Estimated by a model fitted to DFT

Ti(10-10)/Ag2ZnSiS4(010) junction; estimated r2SCAN+rVV10 (remark: this method failed a lab check: work of separation); work of separation per unit area: 2.5 J/m^2
hexagonal C(0001)/SrCuAs(0001) junction; estimated r2SCAN+rVV10 (remark: this method failed a lab check: work of separation); work of separation per unit area: 0.6 J/m^2
F-43m AlSb(110) on P63/mmc AgCoO2(10-10); estimated r2SCAN+rVV10; work of separation per unit area: 1.4 J/m^2
MgIn2S4(100)/Cu3TaS4(100) junction; estimated r2SCAN+rVV10; work of separation per unit area: 0.6 J/m^2
LuVO4(110)/CaSnF6(01-12) junction; estimated r2SCAN+rVV10; work of separation per unit area: 0.8 J/m^2
Mo3Ga(110)/LaOF(100) junction; estimated r2SCAN+rVV10 (remark: this method failed a lab check: work of separation); work of separation per unit area: 1.9 J/m^2
LaMg2(100)/CdZnTe2(001) [zincblende (100)] junction; estimated r2SCAN+rVV10 (remark: this method failed a lab check: work of separation); work of separation per unit area: 1.8 J/m^2
YB4(100)/YGa2(0001) junction; estimated r2SCAN+rVV10; work of separation per unit area: 2.7 J/m^2